# Properties predicted by machine learning for known or invented materials (not calculations)

We ran ML-r2SCAN+rVV10 with HSE06 band edges on monoclinic GdNbO₄(010) contacted by cubic YB₆(110), fit 2 (remark: this method failed a lab check; 4f levels left out) and found that its Schottky barrier height for electrons is 0.59 eV.
We ran ML-r2SCAN+rVV10 on the (211) orthorhombic Fr₂CaTe₂ surface (Ibam, No. 72) and found that its γ_surf is 0.29 J m⁻².
We ran ML-DFT-r2SCAN on hexagonal Sr₄Pd₅Zn₃ (P6̄m2, No. 187) and found that its predicted bandgap energy is 0.00 eV.
When VGe2 on c-BN(001) is calculated with ML-r2SCAN with HSE06 band edges (remark: this method failed a lab check), the Schottky barrier height for electrons is 3.10 eV.
We ran ML-DFT-r2SCAN on amorphous (ZrO₂)₀.₆₀₃(Bi₂O₃)₀.₂₈₂(HfO₂)₀.₁₁₅ (remark: a learned potential made the glass) and found that its static relative permittivity εr is 25.1.
When Fe2CuAsS4 (C2) is calculated with ML-DFT-r2SCAN, the direction-averaged phonon thermal conductivity of the isotopically pure crystal at 300 K from the Boltzmann transport equation with r2SCAN is 4.5 W/m·K.
When the (211) orthorhombic molybdenum dioxide surface (Pbcn, No. 60) is calculated with ML-r2SCAN+U, the γ_surf is 1.41 J m⁻².
We ran ML-r2SCAN+rVV10 with HSE06 band edges on Si on Fe's site in Be2Fe2GeSiO8 (R3) (remark: further charges may be stable) and found that its (0/−1) charge transition level above the VBM is 3.10 eV.